| compound | space group | system | theory | remark | result |
|---|---|---|---|---|---|
| ZnAlSbS | P3m1 | (11-20) surface | ML-DFT (r2SCAN) | - | valence band maximum below the vacuum level 5.15 eV |
| InGaP2 | P3m1, trigonal | oxygen replacing phosphorus (OP), optimal growth conditions for forming the defect | ML-r2SCAN+rVV10 with HSE06 band edges | further charges may be stable | formation energy ΔE_f with the Fermi level at the center of the bandgap 1.40 eV |
| a-Se0.49As0.36Ge0.09Ga0.06 | - | - | ML-hybrid DFT (HSE06) | a learned potential made the glass | estimated E_g excluding tail states 2.05 eV |
| (10-13) AuYCuAs2 surface | P6_3mc, hexagonal | - | ML-DFT (r2SCAN) | - | surface energy σ 0.69 J m⁻² |